Formula  Space group  System  Functional  Remark  Result
CaCu6Zn6  P3m1  -  ML-DFT (r2SCAN)  -  bulk elastic modulus 103 GPa
stannite Cu2ZnGeTe4  -  -  ML-DFT (r2SCAN)  -  predicted band gap 0.0 eV
TaInSn4Se6O30  P-3  substitutional fluorine impurity at the oxygen site (FO)  ML-hybrid DFT (HSE06)  further charges may be stable  (0/+) defect level above the top of the valence band 2.8 eV
BaCaSi  Pnma  substitutional lithium impurity at the calcium site (LiCa)  ML-r2SCAN with HSE06 band edges  further charges may be stable  (0/+) defect level above the top of the valence band 0.0 eV
calcium metaantimonate (CaSb2O6)  P-31m  substitutional gallium impurity at the antimony site (GaSb)  ML-hybrid DFT (HSE06)  further charges may be stable  (−/0) defect level above the top of the valence band 1.5 eV
Sr2Hf2GaN5  P2_1/c  -  ML-r2SCANh  -  static relative permittivity 30
RuGa on ZnO(000-1)  -  -  ML-r2SCAN with HSE06 band edges  this method failed a lab check  n-type Schottky barrier height -0.1 eV
Sr6Al3Si3HgAs3P2  P-1  -  ML-DFT (r2SCAN)  -  formation energy -0.9 eV atom⁻¹